MoNi3/ZnS(001) by ML-r2SCAN with HSE06 band edges (remark: this method failed a lab check) => electron injection barrier 1.36 eV
IrTe2/Ga2AsSb(110) by ML-r2SCAN with HSE06 band edges (remark: this method failed a lab check) => electron injection barrier 0.27 eV
V3Pt/Ge(100) by ML-r2SCAN with HSE06 band edges (remark: this method failed a lab check) => electron injection barrier 0.58 eV
MgIr2 on O-terminated diamond(001) by ML-r2SCAN with HSE06 band edges (remark: this method failed a lab check) => electron injection barrier 3.54 eV
TiSe/Si(110), with W segregated at the interface by ML-r2SCAN with HSE06 band edges (remark: this method failed a lab check) => electron injection barrier 0.44 eV
Ti3Cu4/AlGaN2(000-1) by ML-r2SCAN with HSE06 band edges (remark: this method failed a lab check) => electron injection barrier 1.40 eV
YZn on SiGe(110) by ML-r2SCAN with HSE06 band edges (remark: this method failed a lab check) => electron injection barrier 0.56 eV
ScRh on Ga2AsSb(001) by ML-r2SCAN with HSE06 band edges (remark: this method failed a lab check) => electron injection barrier -0.07 eV
Hf3Rh5/AlN(10-10) by ML-r2SCAN with HSE06 band edges (remark: this method failed a lab check) => electron injection barrier 2.76 eV
ZrW2/InGaP2(001) by ML-r2SCAN with HSE06 band edges (remark: this method failed a lab check) => electron injection barrier 0.67 eV
Pd2Ga on diamond(111) by ML-r2SCAN with HSE06 band edges (remark: this method failed a lab check) => electron injection barrier 4.19 eV
V4As3/ZnO(0001) by ML-r2SCAN with HSE06 band edges (remark: this method failed a lab check) => electron injection barrier -0.45 eV
MgGa2/InP(110) by ML-r2SCAN with HSE06 band edges (remark: this method failed a lab check) => electron injection barrier 0.24 eV
YIn/c-BN(001) by ML-r2SCAN with HSE06 band edges (remark: this method failed a lab check) => electron injection barrier 3.37 eV
Nb4N5/c-BN(001) by ML-r2SCAN with HSE06 band edges (remark: this method failed a lab check) => electron injection barrier 3.25 eV
LaGa2/O-terminated diamond(100) by ML-r2SCAN with HSE06 band edges (remark: this method failed a lab check) => electron injection barrier 3.97 eV
TiGa3/diamond(100) by ML-r2SCAN with HSE06 band edges (remark: this method failed a lab check) => electron injection barrier 3.95 eV
TaRh3/Ge(110) by ML-r2SCAN with HSE06 band edges (remark: this method failed a lab check) => electron injection barrier 0.58 eV
NiAs2 on ZnSe(110) by ML-r2SCAN with HSE06 band edges (remark: this method failed a lab check) => electron injection barrier 1.19 eV
VPt on 6H-SiC(000-1) by ML-r2SCAN with HSE06 band edges (remark: this method failed a lab check) => electron injection barrier 0.94 eV
TiOs/SiGe(100) by ML-r2SCAN with HSE06 band edges (remark: this method failed a lab check) => electron injection barrier 0.52 eV
PtSn4/InGaAs2(110) by ML-r2SCAN with HSE06 band edges (remark: this method failed a lab check) => electron injection barrier 0.06 eV
Ti3SiC2/InAlAs2(001) by ML-r2SCAN with HSE06 band edges (remark: this method failed a lab check) => electron injection barrier 0.42 eV
Zr5Pb3/diamond(100) by ML-r2SCAN with HSE06 band edges (remark: this method failed a lab check) => electron injection barrier 3.94 eV